## orthorhombic CaB₂Se₄ [Pcca, orthorhombic]
ML-DFT-r2SCAN results
electron mass (along c): 0.99 m_e

## orthorhombic Pd₂CoAu₂ [Ibam, orthorhombic]
ML-DFT-r2SCAN results
elastic constant (C33): 210 GPa